Sr6HfO8 (Fm-3m), O migration by the vacancy mechanism, charge: -2, path: the easiest / ML-r2SCAN on a learned potential's paths / migration barrier 1.99 eV